Machine-learning estimates, not calculations

Compound  Space group  Case  Theory  Remark  Result
SiC  F-43m  Ru migration by the interstitial mechanism, 3C, charge +3  ML-predicted r2SCAN meta-GGA  -  migration barrier 2.96 eV
sapphire (Al2O3)  -  complex formed by an interstitial vanadium atom and a tellurium-on-oxygen substitution  ML-predicted HSE06 hybrid DFT  -  binding energy of the complex (> 0 is attractive) for Te_O^{0} + vanadium_i^{1-} ⇌ (Te_O-vanadium_i)^{1-} 0.92 eV
CdTe  -  sodium–boron defect pair (Na_i–B_Cd)  ML-predicted HSE06 hybrid DFT  -  binding energy of the complex (> 0 is attractive) for B_Cd^{1+} + Na_i^{1+} ⇌ (B_Cd-Na_i)^{2+} -0.31 eV
HfO2  Pca21  Ti on Hf's site next to W on Hf's site  ML-predicted HSE06 hybrid DFT  shallow levels aren't counted  donor ionization energy (0/1+) 2.59 eV
2H-MoS2  -  calcium–silver defect pair (Ca_Mo–Ag_Mo)  ML-estimated HSE06 hybrid DFT  -  binding energy of the complex (> 0 is attractive) for neutral defects 1.19 eV
zinc-blende SiGe  -  vacancy–beryllium defect pair (V_Si–Be_Ge), modeled as an ordered alloy  estimated HSE06 hybrid DFT  -  binding energy of the complex (> 0 is attractive) for neutral defects 1.49 eV
monoclinic ZrO2  P21/c  sodium–calcium defect pair (Na_i–Ca_Zr)  ML-predicted HSE06 hybrid DFT  -  binding energy of the complex (> 0 is attractive) for Ca_Zr^{0} + Na_i^{1+} ⇌ (Ca_Zr-Na_i)^{1+} 0.33 eV
cubic Sc2O3  -  indium–carbon defect pair (In_Sc–C_O)  ML-HSE06 hybrid DFT  -  binding energy of the complex (> 0 is attractive) for C_O^{1-} + In_Sc^{0} ⇌ (C_O-In_Sc)^{1-} 0.58 eV
rhombohedral LiTaO3  -  W_i diffusion, q = +1  ML-HSE06 hybrid DFT  -  migration barrier 1.86 eV
Si  -  complex formed by an interstitial vanadium atom and gallium at a substitutional site  surrogate HSE06 hybrid DFT  -  binding energy of the complex (> 0 is attractive) for Fermi energy at the valence band edge 1.1 eV
HfZrO4  Pc  zinc–scandium defect pair (Zn_Hf–Sc_Zr), modeled as an ordered alloy  estimated HSE06 hybrid DFT  -  binding energy of the complex (> 0 is attractive) for neutral defects 0.81 eV
beta-Ga2O3  -  sulfur–silver defect pair (S_O–Ag_Ga)  ML-predicted HSE06 hybrid DFT  shallow levels aren't counted  (2-/0) CTL above the VBM 2.51 eV
garnet Y3Al5O12  -  Sr_i diffusion, q = +2  ML-predicted r2SCAN meta-GGA  -  migration barrier 1.13 eV
α-quartz SiO2  P3221  lithium–carbon defect pair (Li_i–C_Si)  estimated HSE06 hybrid DFT  shallow levels aren't counted  (2-/1-) CTL above the VBM 7.55 eV
MgO  -  strontium–beryllium defect pair (Sr_Mg–Be_Mg)  surrogate HSE06 hybrid DFT  shallow levels aren't counted  (0/1+) CTL above the VBM 0.62 eV
InGaZnO4  P2/m  tin–hafnium defect pair (Sn_Zn–Hf_In), modeled as an ordered alloy  ML-estimated HSE06 hybrid DFT  -  binding energy of the complex (> 0 is attractive) for Hf_In^{1+} + Sn_Zn^{2+} ⇌ (Hf_In-Sn_Zn)^{3+} -0.42 eV
cassiterite (SnO2)  -  beryllium–nitrogen defect pair (Be_i–N_O)  ML-HSE06 hybrid DFT  -  binding energy of the complex (> 0 is attractive) for N_O^{4+} + Be_i^{2+} ⇌ (N_O-Be_i)^{6+} -2.1 eV
HfSiO4  I41/amd  vacancy–tungsten defect pair (V_Si–W_Hf)  ML-estimated HSE06 hybrid DFT  -  binding energy of the complex (> 0 is attractive) for neutral defects 3.34 eV
cubic CaF2  -  hafnium–copper defect pair (Hf_Ca–Cu_Ca)  ML-HSE06 hybrid DFT  shallow levels aren't counted  (2+/3+) CTL above the VBM 0.93 eV
BeO  P63mc  Se migration by the vacancy mechanism, wurtzite, on O's site, paired with a vacancy of O, charge 0  ML-estimated r2SCAN meta-GGA  -  migration barrier 5.39 eV
Cu2O  Pn-3m  N on O's site next to P on O's site  ML-HSE06 hybrid DFT  -  binding energy of the complex (> 0 is attractive) for Fermi energy at the valence band edge 1.33 eV
zinc-blende ZnS  -  Pt_i diffusion, q = 0  ML-estimated r2SCAN meta-GGA  -  migration barrier 0.73 eV
AlAs  -  phosphorus–phosphorus defect pair (P_Al–P_Al)  estimated HSE06 hybrid DFT  shallow levels aren't counted  (0/2+) CTL above the VBM 1.28 eV
AlN  -  strontium–germanium defect pair (Sr_Al–Ge_Al)  ML-HSE06 hybrid DFT  -  binding energy of the complex (> 0 is attractive) for Ge_Al^{1+} + Sr_Al^{0} ⇌ (Ge_Al-Sr_Al)^{1+} 0.27 eV
ZnTe  -  sodium–arsenic defect pair (Na_i–As_Te)  ML-predicted HSE06 hybrid DFT  -  binding energy of the complex (> 0 is attractive) for As_Te^{1-} + Na_i^{1+} ⇌ (As_Te-Na_i)^{0} 0.52 eV
GaN  -  carbon–barium defect pair (C_N–Ba_Ga)  ML-HSE06 hybrid DFT  -  binding energy of the complex (> 0 is attractive) for Ba_Ga^{1+} + C_N^{1+} ⇌ (Ba_Ga-C_N)^{2+} 2.14 eV
GeO2  P3121  As migration by the interstitial mechanism, α-quartz, charge +5  surrogate r2SCAN meta-GGA  -  migration barrier 1.47 eV
Si2N2O  Cmc21  vacancy–arsenic defect pair (V_Si–As_Si)  ML-predicted HSE06 hybrid DFT  -  binding energy of the complex (> 0 is attractive) for As_Si^{1+} + V_Si^{0} ⇌ (As_Si-V_Si)^{1+} 0.75 eV
2H-WS2  P63/mmc  selenium–magnesium defect pair (Se_S–Mg_W)  ML-HSE06 hybrid DFT  -  binding energy of the complex (> 0 is attractive) for Mg_W^{2-} + Se_S^{0} ⇌ (Mg_W-Se_S)^{2-} 0.05 eV
rutile TiO2  -  chlorine–sulfur defect pair (Cl_i–S_O)  ML-HSE06 hybrid DFT  shallow levels aren't counted  (1+/3+) CTL below the CBM 1.81 eV
InP  -  vacancy–lanthanum defect pair (V_P–La_In)  surrogate HSE06 hybrid DFT  -  binding energy of the complex (> 0 is attractive) for La_In^{0} + V_P^{1+} ⇌ (La_In-V_P)^{1+} 0.5 eV
Ge  -  V_Ge-mediated Ni_Ge diffusion, q = 0  ML-r2SCAN meta-GGA  -  migration barrier 0.98 eV